{"compound": "Zn7Mn4CaTe12", "space_group": "No. 77", "method": "ML-HSE", "optical dielectric constant": 6.89}
{"compound": "MgSnB2S6", "space_group": "No. 148", "method": "ML-r²SCAN", "r2SCAN electronic dielectric constant": 6.49}
{"compound": "Fe3CuO6", "space_group": "No. 146", "method": "ML-r²SCAN+U and HSE06", "optical dielectric constant": 8.5}
{"compound": "CdSrP2O7", "space_group": "C2", "method": "ML-HSE06, on the structure from r²SCAN+U", "optical dielectric constant": 2.72}
{"compound": "AgCoCl4", "space_group": "C2/c", "method": "ML-r²SCAN", "r2SCAN electronic dielectric constant": 5.45}
{"compound": "BiSCl", "space_group": "Pnma", "method": "ML-HSE", "optical dielectric constant": 6.85}
{"compound": "MoGd3O7", "space_group": "No. 62", "method": "ML-r²SCAN+U and HSE06", "optical dielectric constant": 4.61}
{"compound": "Pb3SeS2", "space_group": "No. 139", "method": "ML-r²SCAN", "optical dielectric constant": 15.0}
{"compound": "In4Nb2CaTe7O5", "space_group": "No. 31", "method": "ML-r²SCAN", "optical dielectric constant": 8.2}
{"compound": "BSiS3", "space_group": "No. 162", "method": "ML-r²SCAN and r²SCAN+rVV10", "optical dielectric constant": 5.94}
{"compound": "Cs2Se2O7", "space_group": "No. 15", "method": "ML-HSE", "optical dielectric constant": 2.41}
{"compound": "sodium thiocyanate (NaSCN)", "space_group": "No. 6", "method": "ML-HSE", "optical dielectric constant": 2.65}
{"compound": "Cs5MnZrTlO5F6", "space_group": "P4", "method": "ML-PBEsol+U", "optical dielectric constant": 3.78}
{"compound": "Mg2ZnTePb4O10", "space_group": "No. 2", "method": "ML-r²SCAN", "optical dielectric constant": 5.13}
{"compound": "Ga2BaS2Se2", "space_group": "No. 66", "method": "ML-r²SCAN and r²SCAN+rVV10", "optical dielectric constant": 5.04}
{"compound": "Bi4FeTaNa3Cs6", "space_group": "No. 1", "method": "ML-r²SCAN", "r2SCAN electronic dielectric constant": 6.93}